We used a machine-learned model to estimate what the named method would give for every value below; these are not calculations or measurements. Some random noise has been added.

At the ML-DFT-HSE06 level, the binding energy (energy released on pairing) for neutral pair from neutral constituents for a defect pair of Ti-site Be and Ni in an interstitial position (Be_Ti–Ni_i) in rutile (titanium dioxide) is about 4.67 eV.
Question: For a complex of Cr replacing Si and H replacing O in zircon (ZrSiO4), what is the Eb for neutral defects (isolated defects minus complex) in ML-DFT-HSE06? Answer: about 0.2 eV.
Method: ML-DFT-HSE06; property: pair binding energy (neutral defects, positive means attraction); structure: a complex of silver in an interstitial position and a lanthanum dopant on a tungsten site in 2H-WSe$_{2}$; value: 1.9 eV.
System: a sulfur–boron defect pair (S_O–B_Y) in cubic yttria (Ia-3, cubic); functional: ML-DFT-HSE06; binding energy of the complex (positive means attraction) for neutral defects: 1.3 eV.
ML-DFT-HSE06 puts the binding energy (positive if they attract) (between neutral defects) for a complex of an As atom occupying an O lattice site and a Be atom occupying a Ce lattice site in ceria (CeO2) at 4.03 eV.
In the ML-DFT-HSE06 description of P on As's site next to interstitial Ni in cubic BAs (F-43m), the binding energy (positive if they attract) (between neutral defects) is 0.70 eV.
The binding energy (positive if they attract) (between neutral defects) for Si on B's site next to interstitial Au in cubic BAs (F-43m), according to ML-DFT-HSE06, is 1.3 eV.
Next is an O monovacancy complexed with a substitutional Au impurity at the Si site in hafnon (HfSiO4), where ML-DFT-HSE06 puts the Eb (energy released on pairing) for neutral defects at 6.34 eV.
Q: What is the ML-DFT-HSE06 Eb (positive if bound) for neutral defects for Pdᵢ-P_O in bromellite (BeO)? A: 7.3 eV.
Here the E$_{bind}$ for neutral pair from neutral constituents (energy released on pairing) for a complex of a ruthenium interstitial defect and a molybdenum interstitial defect (Ru$_\text{i}$–Mo$_\text{i}$) in SeZn is given by ML-DFT-HSE06 as 1.9 eV.
In this work, the association energy for neutral defects (positive means attraction) for the W interstitial adjacent to Be on the Si site in 4H-silicon carbide at the ML-DFT-HSE06 level is 4.8 eV.
